Values estimated by a neural network for materials that may not exist

ML-DFT-r2SCAN run on Au15Bi2S20V3 in #111 finished: effective mass of holes in the c direction = 1.12 m₀
ML-DFT-r2SCAN run on In2WCl3F3 in Amm2 finished: effective mass of holes in the c direction = 1.23 m₀
ML-DFT-r2SCAN run on F6FrTc in #166 finished: effective mass of holes in the c direction = 23.3 m₀
ML-DFT-r2SCAN run on O13Sc2Se5 in #2 finished: effective mass of holes in the c direction = 2.86 m₀
ML-DFT-r2SCAN run on Al2BiO8ScSr2 in #12 finished: effective mass of holes in the c direction = 2.23 m₀
ML-DFT-r2SCAN run on Lu2Al4O9 in P-3c1 finished: effective mass of holes in the c direction = 2.70 m₀
ML-DFT-r2SCAN run on AcK2O6P2 in #166 finished: effective mass of holes in the c direction = 2.33 m₀
ML-DFT-r2SCAN run on CrKNO9U in #14 finished: effective mass of holes in the c direction = 8.1 m₀
ML-r²SCAN+rVV10 run on FO3Pb3Tl in #6 finished: effective mass of holes in the c direction = 2.16 m₀
ML-r²SCAN+rVV10 run on O13S5Sc2 in #88 finished: effective mass of holes in the c direction = 9.4 m₀
ML-DFT-r2SCAN run on CaCdP14 in P63/mmc finished: effective mass of holes in the c direction = 0.92 m₀
ML-r²SCAN+rVV10 run on potassium tetrachlorozincate in #143 finished: effective mass of holes in the c direction = 4.8 m₀
ML-r²SCAN+rVV10 run on Tl6SeS2 in P31m finished: effective mass of holes in the c direction = 0.63 m₀
ML-r²SCAN+rVV10 run on Ag2S4TiTl2 in #21 finished: effective mass of holes in the c direction = 1.18 m₀
ML-DFT-r2SCAN run on CaSiSn4TeO12 in P312 finished: effective mass of holes in the c direction = 4.6 m₀
ML-DFT-r2SCAN run on Na2S3Sb2Se in #156 finished: effective mass of holes in the c direction = 0.93 m₀
ML-DFT-r2SCAN run on FrO8ScSe2 in #147 finished: effective mass of holes in the c direction = 7.1 m₀
ML-r²SCAN+rVV10 run on Cl2ErPrSeTe in #59 finished: effective mass of holes in the c direction = 4.6 m₀
ML-r²SCAN+rVV10 run on rubidium arsenide in #194 finished: effective mass of holes in the c direction = 3.7 m₀
ML-DFT-r2SCAN run on CuH4As2O6 in Cm finished: effective mass of holes in the c direction = 5.8 m₀
ML-r²SCAN+rVV10 run on C40H16Br2Fe8Se2 in #5 finished: effective mass of holes in the c direction = 6.4 m₀
ML-r²SCAN+U run on GaInMo3O12 in #5 finished: effective mass of holes in the c direction = 8.3 m₀
ML-DFT-r2SCAN run on Bi2Se6Sr in #193 finished: effective mass of holes in the c direction = 1.11 m₀
ML-r²SCAN+U run on Cu2VCrO4 in P-3m1 finished: effective mass of holes in the c direction = 7.7 m₀